Estimates for ideal, clean interfaces

L21 Co₂MnAl(111) on top of cubic Co₂MnSi(111); ML-estimated r2SCAN+rVV10; work of separation: 6.33 J m-2